# Machine-learning estimates for materials that may not exist (not calculations)

Zr₁₂Sc₈Co₁₀Te₁₀P₁₅ (Pm, no. 6) / ML-DFT-r2SCAN / rigidity modulus: 65 GPa